ML-HSE06 hybrid DFT predicts that MgGa$_{2}$GeN$_{4}$ (I-4) has a predicted electronic band gap of 3.42 eV.